Approximate values from a learned model (not simulated directly).

crystal  space group  functional  energy difference between the first and second conduction bands [eV]
Fe5H12CdCl3N  Cc, monoclinic  ML-r²SCAN+rVV10  0.04
Rb3Mg4ScTe4Se3  P4, tetragonal  ML-r²SCAN+rVV10  0.11
KBaAs3  C2/m, monoclinic  ML-r²SCAN+rVV10  0.35
CaAlTeBr  P3m1, trigonal  ML-r²SCAN+rVV10  0.97
C10H12O2S4Mo  P-1, triclinic  ML-r²SCAN+rVV10  0.13
Cs2PbSnF8  I-4, tetragonal  ML-r2SCAN  1.40
KHf2(PO4)3  R-3c, rhombohedral  ML-r2SCAN  0.00
Hf2In2Ga2Cu2Se11  C2/m  ML-r²SCAN+rVV10  0.24
BeCdSeS  R3m, rhombohedral  ML-r²SCAN+rVV10  1.25
SrCa2(SbO4)2  R-3m, rhombohedral  ML-r2SCAN  1.89
CsMg3Pd(PO4)3  C2/c  ML-r2SCAN  0.98
Na8Ta4Sb3PN16  I-4  ML-r2SCAN  0.60
KAg3TiS4  P-43m  ML-r²SCAN+rVV10  0.16
Pb7W14NO58  Pna2_1, orthorhombic  ML-r2SCAN  0.25
NaAgIn2O4  P6_3/mmc, hexagonal  ML-r2SCAN  1.93
VBO4  Cmmm, orthorhombic  ML-r2SCAN  0.79